Surrogate-model predictions

cubic Ti3InN(110)/orthorhombic Mo2C(010) interface / ML-predicted r²SCAN+rVV10 / ideal work of separation 4.91 J m⁻²